Machine-learning estimates, not calculations

Compound & Method & Remark & Work of separation W_sep [J m⁻²] \\
\hline
In(001) (I4/mmm) on a Rb2Se(110) (Fm-3m) substrate & estimated r2SCAN+rVV10 & this method failed a lab check: work of separation & 0.6 \\
Rh(111) (Fm-3m) on a Pd2Si(11-21) (P-62m) substrate & estimated r2SCAN+rVV10 & - & 4.2 \\
TiN(100) (Fm-3m) on a BaAgP(10-12) (P63/mmc) substrate & estimated r2SCAN+rVV10 & this method failed a lab check: work of separation & 0.9 \\
RhSi(100) (P213) on a BeS(100) (F-43m) substrate & estimated r2SCAN+rVV10 & this method failed a lab check: work of separation & 1.5 \\
PdCu3(111) (Pm-3m) on a TaRu(101) (P4/mmm) substrate & estimated r2SCAN+rVV10 & - & 4.3 \\
Pm-3n Nb3Pt(111) on Fm-3m DyH2(111) & estimated r2SCAN+rVV10 & - & 2.8 \\
NbN(10-12) (P-6m2) on a KH(110) (Fm-3m) substrate & estimated r2SCAN+rVV10 & this method failed a lab check: work of separation & 1.8 \\
Bi2Ru2O7(110) (Fd-3m) on a Nb3Se4(10-10) (P63/m) substrate & estimated r2SCAN+rVV10 & - & 2.3 \\
I4/m Hf5Te4(110) on Fm-3m Co2FeSi(100) & estimated r2SCAN+rVV10 & - & 2.2 \\
NbAu2(11-20) (P6/mmm) on a Cd(0001) (P63/mmc) substrate & estimated r2SCAN+rVV10 & - & 2.3 \\
NbAs(101) (I41md) on a MgSb2O6(100) (P42/mnm) substrate & estimated r2SCAN+rVV10 & this method failed a lab check: work of separation & 2.6 \\
Hf5Ge3(0001) (P63/mcm) on a SrZn2P2(0001) (P-3m1) substrate & estimated r2SCAN+rVV10 & this method failed a lab check: work of separation & 2.2 \\
V3S(110) (I-42m) on a NbTe4(110) (P4/mcc) substrate & estimated r2SCAN+rVV10 & - & 1.2 \\
Ca4Sb2O(001) (I4/mmm) on an Y2Si2O7(110) (C2/m) substrate & estimated r2SCAN+rVV10 & - & 1 \\
Co2MnGa(110) (Fm-3m) on a PbZrO3(001) (Pbam) substrate & estimated r2SCAN+rVV10 & this method failed a lab check: work of separation & 1.7 \\
SrMg(111) (Pm-3m) on a Cs2S(001) (Pnma) substrate & estimated r2SCAN+rVV10 & this method failed a lab check: work of separation & 0.5 \\
Fm-3m Al(100) on F-43m HfPdSn(100) & estimated r2SCAN+rVV10 & this method failed a lab check: work of separation & 2.6 \\
LaRh2(100) (Fd-3m) on a HgIn(01-12) (R-3m) substrate & estimated r2SCAN+rVV10 & - & 2.5 \\
Ni(111) (Fm-3m) on a NiSi(011) (Pnma) substrate & estimated r2SCAN+rVV10 & - & 3.7 \\
ThTe(110) (Pm-3m) on a Nb2O5(100) (C2/c) substrate & estimated r2SCAN+rVV10 & this method failed a lab check: work of separation & 1.9 \\
Hf(0001)/MgAl2O4(001) (spinel type) & estimated r2SCAN+rVV10 & this method failed a lab check: a work of adhesion's change between two substrates & 1.3 \\
V2B3(111) (Cmcm) on a CoGa(110) (Pm-3m) substrate & estimated r2SCAN+rVV10 & - & 3.3 \\
LaZn(100) (Pm-3m) on a NbRh3(100) (Pm-3m) substrate & estimated r2SCAN+rVV10 & - & 4.4 \\
Co2Al9(001) (P21/c) on a CsF(110) (Fm-3m) substrate & estimated r2SCAN+rVV10 & this method failed a lab check: work of separation & 0.8 \\
Ca2Si(001) (Pnma) on a SiO2(100) (I-42d) substrate & estimated r2SCAN+rVV10 & - & 3.1 \\
Ti3AlC2(0001) (P63/mmc) on a Ca(110) (Fm-3m) substrate & estimated r2SCAN+rVV10 & - & 1.8 \\
FeAl6(001) (Cmcm) on a Li2Te(110) (Fm-3m) substrate & estimated r2SCAN+rVV10 & this method failed a lab check: work of separation & 0.6 \\
LaCuOSe(102) (P4/nmm) on a SrHCl(001) (P4/nmm) substrate & estimated r2SCAN+rVV10 & - & 0.6 \\
Mo2B(101) (I4/mcm) on a ScGe(001) (Cmcm) substrate & estimated r2SCAN+rVV10 & - & 3.7 \\
HoHg(110) (Pm-3m) on a Ti3O(0001) (P-31c) substrate & estimated r2SCAN+rVV10 & - & 3.1 \\
MoP2(010) (Cmc21) on a CuAu(101) (P4/mmm) substrate & estimated r2SCAN+rVV10 & - & 1.8 \\
CuPd(110)/Al-ended Nb2AlC(0001) (211 MAX type) & estimated r2SCAN+rVV10 & this method has passed no lab check, and failed one on pairs that react & 4.2 \\